Surrogate-model predictions

monoclinic HfO2, complex of Na on the Hf site and Na on the Hf site by ML-estimated HSE06 → reaction energy gain for Na_Hf(-1) + Na_Hf(0) → Na_Hf–Na_Hf(-1) 1.2 eV